A fitted model's guesses (not simulated directly)

We ran ML-r2SCAN+rVV10 on AgPdAs2O7 (space group C2) and found that its vibrational free energy at 50 K is 68.0 meV atom⁻¹. When Mg5As3 (space group P63/mcm) is calculated with ML-r2SCAN+rVV10, the vibrational free energy at 50 K is 34.1 meV atom⁻¹. When NaCoTiSe3 (space group P21/m) is calculated with ML-r²SCAN, the vibrational free energy at 50 K is 28.5 meV atom⁻¹. When BaIr2O6 (barium iridium oxide) (space group #162) is calculated with ML-r²SCAN, the vibrational free energy at 50 K is 64.4 meV atom⁻¹. We ran ML-r2SCAN+rVV10 on Ba4Sb2Se (space group Pa-3) and found that its vibrational free energy at 50 K is 13.0 meV atom⁻¹. When KBaY(BO3)2 (space group #160) is calculated with ML-r²SCAN, the vibrational free energy at 50 K is 83.3 meV atom⁻¹. We ran ML-r²SCAN on YPt2Si2 (yttrium platinum silicide) (space group #129) and found that its vibrational free energy at 50 K is 34.4 meV atom⁻¹. We ran ML-r2SCAN+U on ZnFeTi(VO4)3 (space group #161) and found that its vibrational free energy at 50 K is 73.0 meV atom⁻¹. When NaSr2AsI2 (space group Pmmn) is calculated with ML-r²SCAN, the vibrational free energy at 50 K is 17.3 meV atom⁻¹. We ran ML-r²SCAN on Ba3Si9B36Mo (space group #160) and found that its vibrational free energy at 50 K is 107.0 meV atom⁻¹. When RbIn(SeS4)2 (space group #82) is calculated with ML-r²SCAN, the vibrational free energy at 50 K is 34.6 meV atom⁻¹. We ran ML-r²SCAN on GaGeAs2 (space group #8) and found that its vibrational free energy at 50 K is 32.1 meV atom⁻¹. We ran ML-r²SCAN on BaWS4 (space group P21/c) and found that its vibrational free energy at 50 K is 35.6 meV atom⁻¹. We ran ML-r2SCAN+U on Cu5FeSc6O13 (copper iron scandium oxide) (space group #187) and found that its vibrational free energy at 50 K is 62.3 meV atom⁻¹. We ran ML-r2SCAN+U on CrP2O6 (space group #15) and found that its vibrational free energy at 50 K is 97.9 meV atom⁻¹. We ran ML-r2SCAN+rVV10 on BaSeS2 (space group #113) and found that its vibrational free energy at 50 K is 29.8 meV atom⁻¹. We ran ML-r²SCAN on ZnGa2GeO6 (space group #146) and found that its vibrational free energy at 50 K is 72.0 meV atom⁻¹. When Y2NbC (yttrium niobium carbide) (space group #160) is calculated with ML-r²SCAN, the vibrational free energy at 50 K is 41.7 meV atom⁻¹. We ran ML-r2SCAN+rVV10 on TiGa2Te5 (titanium gallium telluride) (space group #124) and found that its vibrational free energy at 50 K is 22.5 meV atom⁻¹. We ran ML-r²SCAN on CaY2O4 (calcium yttrium oxide) (space group #63) and found that its vibrational free energy at 50 K is 55.9 meV atom⁻¹. When rubidium zirconate (Rb2ZrO3) (space group #74) is calculated with ML-r²SCAN, the vibrational free energy at 50 K is 45.7 meV atom⁻¹. When Y5Rh2O12 (space group P1) is calculated with ML-r2SCAN+U, the vibrational free energy at 50 K is 63.6 meV atom⁻¹. We ran ML-r2SCAN+U on NaAlSi2O6 (space group C2/c) and found that its vibrational free energy at 50 K is 94.0 meV atom⁻¹. When BaFe2S3 (space group Pm) is calculated with ML-r²SCAN, the vibrational free energy at 50 K is 35.0 meV atom⁻¹.